# ML estimates for possibly hypothetical materials

ML-r²SCAN+rVV10 predicts that Rh (111) [Fm-3m]/CuPN2 (101) [I-42d] (remark: this method failed a lab check) has a work of separation of 2.67 J m-2.